Compound & Space group & Method & Remark & Highest optical phonon frequency at Γ [cm^-1] \\
\hline
monoclinic Ag$_3$AsSe$_3$S & Cm & ML-r2SCAN & without LO-TO splitting & 352 \\
triclinic Sc$_2$TiZnGeSb$_2$O$_{13}$ & P-1 & ML-r2SCAN & without LO-TO splitting & 784 \\
orthorhombic Si$_6$NCl$_3$ & Cmc2$_1$ & ML-HSEsol & without LO-TO splitting & 832 \\
tetragonal CaMgAlS$_2$O$_2$ & P4$_1$22 & ML-r2SCAN+U & without LO-TO splitting & 738 \\
Y3Rh8Sn & R3m & ML-r2SCAN & without LO-TO splitting & 266 \\
hexagonal Mg$_2$Sn$_3$O$_8$ & P6$_3$mc & ML-r2SCAN & without LO-TO splitting & 680 \\
ReMn$_{2}$ZrTeO$_{10}$ & Cmmm, No. 65 & ML-r2SCAN+U & without LO-TO splitting & 817 \\
Ti4V3Pb3O15 & C2/m & ML-PBEsol+U & without LO-TO splitting & 777 \\
tetragonal Y$_2$NiRuSb$_2$ & I-42d & ML-r2SCAN & without LO-TO splitting & 208 \\
tetragonal Ta$_5$B$_4$ & I4/m & ML-r2SCAN & without LO-TO splitting & 662 \\
tetragonal Ba$_2$CrMoO$_6$ & I4/mmm & ML-PBEsol+U & without LO-TO splitting & 759 \\
orthorhombic Ba$_{21}$EuAl$_2$Pt$_7$S$_{18}$ & Imm2 & ML-r2SCAN & without LO-TO splitting & 324 \\